Surrogate-model predictions

Compound & Functional & Remark & Ideal work of separation (W$_{sep}$) [J/m²] \\
\hline
P$\bar{6}$2m CaAgP(10$\bar{1}$0) deposited on Fm$\bar{3}$m GeTe(111) & ML-r2SCAN+rVV10 & - & 1.4 \\
C2/m NbTe$_2$(20$\bar{1}$) deposited on P6$_3$/mcm Zr$_5$Si$_3$(10$\bar{1}$1) & ML-r2SCAN+rVV10 & - & 1.9 \\
P63/mmc NiAs(10-10) on Pmc21 ScAlN2(110) [wurtzite (10-10)] & ML-r2SCAN+rVV10 & this method failed a lab check: work of separation & 1.3 \\
P4$_1$32 Ta$_3$Al$_2$C(100) deposited on Fm$\bar{3}$m Rb$_2$PbCl$_6$(100) & ML-r2SCAN+rVV10 & this method failed a lab check: work of separation & 1.6 \\